Learned estimates of DFT results for known or invented materials.

GaCoAg2AsS5 in R3 was studied in ML-DFT-HSE06, where its predicted E_gap equals 2.05 eV. Within ML-r2SCAN+rVV10, (In0.82Bi0.18)2O3 glass (remark: a learned potential made the glass) is found to have a tensile modulus of 88 GPa. Within ML-DFT-r2SCAN, KSrYWO6 in P63mc (temperature: 300) is found to have an isotopically pure average lattice thermal conductivity at 300 K (r2SCAN, BTE) of 1.96 W/m·K. Within ML-DFT-r2SCAN, a dilute Pd solute in Sn in I41/amd is found to have an enthalpy of solution from the pure element of -0.49 eV. Within ML-RPBE, a (001) slab of TaPd3Au intermetallic in Amm2 is found to have an Ead of H using RPBE of -0.18 eV. Within ML-DFT-r2SCAN, rubidium titanium chromium oxide (Rb4Ti3CrO7) in P-62m is found to have an incompressibility of 64 GPa. iron vanadium oxide (Fe7V3O18) in P-1 was studied in ML-r2SCAN+rVV10, where its G equals 47.1 GPa. Within an ML model of a dielectric-dependent hybrid+SOC, the β-Al0.75In0.5Ga0.75O3/β-Al0.25Ga1.75O3 heterojunction (substrate: β-Al0.5In0.25Ga1.25O3(001)) (remark: this method failed a lab check) is found to have a CBO (β-Al0.25Ga1.75O3 − β-Al0.75In0.5Ga0.75O3) of 0.09 eV. Within ML-HSE06+SOC, the ZnTe/Zn0.5625Cd0.4375Te heterojunction (substrate: InAs(001)) (remark: this method failed a lab check) is found to have a VBO (ZnTe − Zn0.5625Cd0.4375Te) of -0.08 eV. Y4Ag2GaAl in R-3m was studied in ML-DFT-r2SCAN, where its plasma frequency equals 3.07 eV. the amorphous HfO2/TlNb interface was studied in ML-DFT-r2SCAN (remark: a learned potential made the glass), where its unrelaxed interfacial separation energy per unit area equals 0.49 J m⁻². An interstitial H atom in indium aluminum nitride (InAlN2) in I-42d was studied in ML-DD-RSH-CAM (remark: further charges may be stable), where its transition level ε(+/0) measured from the VBM equals 2.88 eV.